ML-r2SCAN+SOC gives SrAgScSe3 [Pnma] a spin-splitting parameter α of the valence band of 0.000 eV Å.